Within ML-r2SCAN+rVV10 with HSE06 band edges, the SrSn(010)/Ba3V2O8(01-12) interface (remark: this method failed a lab check) is found to have an n-type barrier height of 0.4 eV.

Within ML-r2SCAN with HSE06 band edges, a Li-on-Zn substitution (Li_{Zn}) in HgS3Zn2 in Fdd2 (in the growth that favours it most) (remark: further charges may be stable) is found to have a defect formation energy at mid-gap of 0.1 eV.